## Sr3CaAg2 [C2/m], (001) surface
ML-DFT (r2SCAN) results
surface energy per unit area: 0.38 J m-2